Neural-network predictions for materials that may not exist (not simulated directly)

[ML-r²SCAN with HSE06 band edges] Li7SbO6 in R3, Sb on Li's site (remark: further charges may be stable): trap level Et − Ev (+/0) = 3.62 eV